Formula & Space group & Case & Functional & Remark & Result \\
\hline
tetragonal ordered In0.5Ga0.5P & P-4m2 & Ga self-interstitial, at the allowed chemical potentials that minimize its formation energy & ML-r²SCAN with HSE06 band edges & further charges may be stable & defect formation energy with E_F halfway between the VBM and CBM 2.88 eV \\
YAgS2 & P21 & interstitial Ag, in the growth that favours it most & ML-r²SCAN with HSE06 band edges & further charges may be stable & defect formation energy with E_F halfway between the VBM and CBM 0.68 eV \\
orthorhombic Ba3SiSe5 & Pnma & Br on the Se site, at the allowed chemical potentials that minimize its formation energy & ML-r²SCAN with HSE06 band edges & further charges may be stable & defect formation energy with E_F halfway between the VBM and CBM 0.70 eV \\
tetragonal Na2CdSnSe4 & I-42m & vacancy on the Cd sublattice, at the allowed chemical potentials that minimize its formation energy & ML-r²SCAN with HSE06 band edges & further charges may be stable & defect formation energy with E_F halfway between the VBM and CBM 1.24 eV \\
Ca3(AlO3)2 & R-3c & Ca vacancy, in the growth that favours it most & ML-r²SCAN with HSE06 band edges & further charges may be stable & defect formation energy with E_F halfway between the VBM and CBM 0.24 eV \\
rhombohedral CsSc2TaO6 & R-3 & Cs-on-Ta antisite defect, at the allowed chemical potentials that minimize its formation energy & ML-r²SCAN with HSE06 band edges & further charges may be stable & defect formation energy with E_F halfway between the VBM and CBM 3.83 eV \\
Ba3SiO5 & P63mc & interstitial H & an ML model of the study of a defect (r²SCAN, against HSE06's band edges) & further charges may be stable & defect formation energy (DFE) with E_F at the center of the band gap, under defect-favoring growth conditions 0.63 eV \\
CuHg2GaS4 & I-42m & Cu vacancy, in the growth that favours it most & ML-r²SCAN+rVV10 with HSE06 band edges & further charges may be stable & defect formation energy with E_F halfway between the VBM and CBM 0.41 eV \\
tetragonal Cd4BeTe5 & I-4 & Te-on-Cd antisite defect, at the allowed chemical potentials that minimize its formation energy & ML-r²SCAN with HSE06 band edges & further charges may be stable & defect formation energy with E_F halfway between the VBM and CBM 1.46 eV \\
cubic ordered Cu3Ta0.5Nb0.5Se4 & F-43m & Co on the Nb site, at the allowed chemical potentials that minimize its formation energy & ML-r²SCAN with HSE06 band edges & further charges may be stable & defect formation energy with E_F halfway between the VBM and CBM 0.63 eV \\
rhombohedral CdAlAsSe & R3m & Br on the Se site, at the allowed chemical potentials that minimize its formation energy & ML-r²SCAN+rVV10 with HSE06 band edges & further charges may be stable & defect formation energy with E_F halfway between the VBM and CBM 0.28 eV \\
orthorhombic SiSbAs & Pbam & Te on the As site & an ML model of the study of a defect (r²SCAN+rVV10, against HSE06's band edges) & further charges may be stable & defect formation energy (DFE) with E_F at the center of the band gap, under defect-favoring growth conditions 0.73 eV \\